- Sr6Ge5N2 in Pmmn, (010) surface: ML-r²SCAN work function 3.04 eV